# Properties predicted by machine learning for known or invented materials

ML-r2SCAN+rVV10 with HSE06 band edges run on cubic LuNiSb(110) grown on monoclinic VS₄(11-1) finished: valence offset (film less substrate) = 0.84 eV
ML-r2SCAN+rVV10 with HSE06 band edges run on half-Heusler NbFeSb(110) grown on tetragonal AgGaSe₂(101) finished: valence offset (film less substrate) = 0.53 eV